Machine-learning estimates, not calculations

rhombohedral BaGeF₆(10-10)/hexagonal MnTe(0001) interface by surrogate r²SCAN+rVV10 -> work of separation 0.44 J/m²
F-43m ScPtSb(110) on Fm-3m RbCl(110) by surrogate r²SCAN+rVV10 -> work of separation 0.81 J/m²
orthorhombic P(010)/tetragonal ZnF₂(101) interface by surrogate r²SCAN+rVV10 -> work of separation 0.33 J/m²
Pm-3m ZrRu(100) on Fd-3m Y2Ti2O7(100) by surrogate r²SCAN+rVV10 (remark: this method failed a lab check: work of separation) -> work of separation 2.22 J/m²
I4/mmm Mn2Au(110) on I4/mcm CuAl2(110) by surrogate r²SCAN+rVV10 -> work of separation 2.88 J/m²
C15 MgCu₂(100)/rhombohedral Al₂O₃(01-12) interface by surrogate r²SCAN+rVV10 (remark: this method failed a lab check: work of separation) -> work of separation 1.49 J/m²
marcasite-type CuSe₂(101)/orthorhombic CaCl₂(010) interface by surrogate r²SCAN+rVV10 (remark: this method failed a lab check: work of separation) -> work of separation 0.26 J/m²
cubic TlBr(110)/orthorhombic MoO₃(100) interface by surrogate r²SCAN+rVV10 -> work of separation 0.23 J/m²
CsCl-type TlCl(100)/monoclinic LaTaO₄(100) interface by surrogate r²SCAN+rVV10 -> work of separation 0.46 J/m²
P213 RhSi(100) on I4/mcm V5Si3(100) by surrogate r²SCAN+rVV10 -> work of separation 4.48 J/m²
rutile IrO₂(100)/hexagonal YCu₅(10-10) interface by surrogate r²SCAN+rVV10 -> work of separation 4.34 J/m²
Fd-3m TiW(110) [bcc (110)] on Pm-3m LuMg(110) by surrogate r²SCAN+rVV10 -> work of separation 3.15 J/m²
P4/mmm PdHg(111) on I-42d CuInTe2(110) by surrogate r²SCAN+rVV10 (remark: this method failed a lab check: work of separation) -> work of separation 1.35 J/m²
cuprite Cu₂O(111)/tetragonal Ba₂OTe(001) interface by surrogate r²SCAN+rVV10 -> work of separation 0.99 J/m²
MAX-phase Zr₂InN(0001)/orthorhombic SrNbO₃(010) interface by surrogate r²SCAN+rVV10 -> work of separation 2.8 J/m²
hexagonal CrSi₂(10-10)/cubic GaSb(110) interface by surrogate r²SCAN+rVV10 -> work of separation 1.97 J/m²